formula & symmetry & case & theory & remark & result \\
\hline
lanthanum monosulfide (LaS) & Fm3̄m & (110) face & ML-r2SCAN meta-GGA & - & work function 2.1 eV \\
Cl₇ScSr₂ & P2₁ & - & ML-r2SCAN+rVV10 & - & hole mass 7 m_e \\
In₄Nb₃Te₈Ti & R3̄m & - & ML-r2SCAN meta-GGA & - & predicted band gap 0.0 eV \\
Ba₇Ir₁₂P₁₂ & R3̄m & neutral V(Ba) defect, Ba-rich chemical potentials & ML-r2SCAN meta-GGA & - & defect formation energy 2.9 eV \\
Ir₇TaTi₃Zn & Pmma & - & ML-r2SCAN meta-GGA & - & energy of formation -0.8 eV/atom \\
LaRhAsO & P4/nmm & - & ML-r2SCAN+rVV10 & - & shear modulus 49 GPa \\
Tl2Ge2S3 & C2/c & - & ML-r2SCAN and r2SCAN+rVV10 & - & static permittivity 32 \\
interface of GaP₀.₁₂₅As₀.₈₇₅ with In₀.₁₈₇₅Ga₀.₈₁₂₅As₀.₃₁₂₅P₀.₆₈₇₅, (001) orientation, at the in-plane lattice constant of GaAs & - & - & ML-HSE06 + spin-orbit coupling & this method failed a lab check & hole barrier from the first layer into the second 0.2 eV \\
monolayer Bi2Se3 on Cr(110) & - & - & ML-r2SCAN+rVV10 with HSE06 band edges & this method failed a lab check & electron barrier -0.5 eV \\
Co₃Ge & I4/mcm & - & ML-r2SCAN meta-GGA & - & mean linear thermal expansion at 300 K 15 ppm/K \\
zirconium (Zr) & P6₃/mmc & dilute Se solute & ML-r2SCAN meta-GGA & - & heat of solution from its element -1.2 eV \\
Al₅Au₅Cu₂Se₁₁ & P4 & - & ML-r2SCAN and r2SCAN+rVV10 & - & electronic permittivity 7.3 \\
I4/mcm Hf2Ge(101) on P42/nmc HfO2(100) & - & - & ML-r2SCAN+rVV10 with HSE06 band edges & this method failed a lab check & electron barrier 1.9 eV \\
LiNaO₇Ti₃ & Fmmm & - & ML-r2SCAN+U+rVV10 & - & shear modulus 53 GPa \\
Ba₁₈CoO₃₆Sn₈ & I4/mmm & - & ML-r2SCAN+U & - & shear modulus 58 GPa \\
Rh₂Sn contact to InAlAs₂(001) & - & - & ML-r2SCAN with HSE06 band edges & this method failed a lab check & electron barrier 0.6 eV \\